Machine-learning estimates, not calculations

At the surrogate r2SCAN+rVV10 level, Pmmn Ag3Sn(001) on Fm-3m PbSe(100) (remark: this method failed a lab check: work of separation) shows a work of interfacial separation of 0.7 J m⁻².
At the surrogate r2SCAN+rVV10 level, CuAu(101)/B-terminated ZrB2(0001) (remark: this method has passed no lab check, and failed one on pairs that react) shows a work of separation (WoS) of 3.4 J m⁻².
At the surrogate r2SCAN+rVV10 level, Si(100) covered by BeTe(100) shows a work of interfacial separation of 1.3 J m⁻².
According to surrogate r2SCAN+rVV10, Pm-3m CsHgF3(100) on R-3 ScCl3(0001) has a work of interfacial separation of 0.3 J m⁻².
At the surrogate r2SCAN+rVV10 level, Cr(110) covered by V5Si3(110) shows a work of interfacial separation of 4.3 J m⁻².
At the surrogate r2SCAN+rVV10 level, Cs(110) covered by Hf3Te2(001) shows a work of interfacial separation of 0.6 J m⁻².
According to surrogate r2SCAN+rVV10, TaON(11-1) covered by Mo(100) (remark: this method failed a lab check: work of separation) has a work of interfacial separation of 3.1 J m⁻².
According to surrogate r2SCAN+rVV10, V(100) covered by Nb3Au(100) has a work of interfacial separation of 4.5 J m⁻².
According to surrogate r2SCAN+rVV10, ZnGeP2(110) covered by Mg2Ge(110) has a work of interfacial separation of 1.5 J m⁻².
At the surrogate r2SCAN+rVV10 level, Fm-3m Al(100) on Pmn21 AgCu2PS4(010) (remark: this method failed a lab check: work of separation) shows a work of interfacial separation of 0.8 J m⁻².
At the surrogate r2SCAN+rVV10 level, TmAu(111) covered by ThRh3(111) shows a work of interfacial separation of 3.1 J m⁻².
According to surrogate r2SCAN+rVV10, Ag3Sn(100) covered by Pd7Se2(100) has a work of interfacial separation of 2.2 J m⁻².
At the surrogate r2SCAN+rVV10 level, Fm-3m InTe(111) on P212121 KAs(010) (remark: this method failed a lab check: work of separation) shows a work of interfacial separation of 0.4 J m⁻².
At the surrogate r2SCAN+rVV10 level, KAuO2(010) covered by CsBr(110) shows a work of interfacial separation of 0.3 J m⁻².
At the surrogate r2SCAN+rVV10 level, TmTl(110) covered by NbTe2(10-1) shows a work of interfacial separation of 1.2 J m⁻².
According to surrogate r2SCAN+rVV10, B6As(10-11) covered by Bi(01-12) (remark: this method failed a lab check: work of separation) has a work of interfacial separation of 1.8 J m⁻².
According to surrogate r2SCAN+rVV10, P-4m2 AlInAs2(112) [zincblende (110)] on Pnma Sb2Se3(100) has a work of interfacial separation of 0.4 J m⁻².
At the surrogate r2SCAN+rVV10 level, SrMnO3(100) covered by ScB2(11-20) (remark: this method failed a lab check: work of separation) shows a work of interfacial separation of 3.8 J m⁻².
At the surrogate r2SCAN+rVV10 level, Pt2B(0001) covered by WC(11-20) shows a work of interfacial separation of 4.4 J m⁻².
At the surrogate r2SCAN+rVV10 level, CuAlSe2(110) covered by Mo2GaC(0001) (remark: this method failed a lab check: work of separation) shows a work of interfacial separation of 2.5 J m⁻².